* GdMg2AlO6 (#146): ML-r2SCAN meta-GGA total (electronic + ionic) dielectric constant 13.6
* K2Ge(IO3)6 (#148): ML-r2SCAN meta-GGA total (electronic + ionic) dielectric constant 11.9
* BaWON2 (#1): ML-r2SCAN meta-GGA total (electronic + ionic) dielectric constant 35.9
* C7H7N5S (#15): ML-r2SCAN meta-GGA total (electronic + ionic) dielectric constant 4.33
* Ca3CoFeO6 (#15): ML-r2SCAN meta-GGA total (electronic + ionic) dielectric constant 16.8
* YAuSc4S8 (#58): ML-r2SCAN meta-GGA total (electronic + ionic) dielectric constant 20.9
* HfNb2O7 (#1): ML-HSE06 hybrid DFT total (electronic + ionic) dielectric constant 31.6
* NbCrO4 (#63): ML-r2SCAN+U, with HSE06's ε∞ total (electronic + ionic) dielectric constant 17.2